Compound, Space group, Functional, Energy separation to the next valence band of the same spin [eV]
NiMn4O8, C2/m, ML-r²SCAN+U, 0.43
monoclinic C14H8FeN8, "C2/c, #15", ML-r²SCAN+rVV10, 0.00